# Output of a DFT surrogate for real and hypothetical materials (not calculations)

According to ML-r²SCAN, monoclinic Al2 Bi1 Pd8 in Cm, No. 8 has a longitudinal sound speed of 4.28 km/s.

According to ML-r²SCAN, hexagonal Au1 Sc1 Sm1 in P-62m, No. 189 has a width of hyperbolic range of 0.000 eV.